crystal; space group; case; method; remark; result
Ag2ScSi2; I4/mmm, tetragonal; -; ML-LDA; -; predicted band gap 0.00 eV
ordered Y4Al4Sn0.5Ge0.5Bi2; P3m1, trigonal; -; ML-r²SCAN; -; plasma frequency ω_p 2.18 eV
RuNiMgO4; Imma, orthorhombic; temp. 300 K; ML-r²SCAN+U; -; isotope-pure lattice thermal conductivity (LTC) 24.7 W m⁻¹ K⁻¹
InFe2Se4Cl; P-1, triclinic; -; ML-r²SCAN+rVV10; without LO-TO splitting; highest Γ-point phonon frequency 286 cm-1